{"formula": "melt-quenched amorphous Ge–As–Se (21 at.% Ge, 49 at.% As and 30 at.% Se)", "xc": "ML-r2SCAN+rVV10", "remark": "a learned potential made the glass", "volumetric mass density [g cm⁻³]": 4.64}